Calculated results with some random noise added

approximate HSE06 run on polar orthorhombic HfO2, one H atom in an interstitial position next to the Al-on-Hf substitution finished: transition level above valence band (0/-2) = 4.69 eV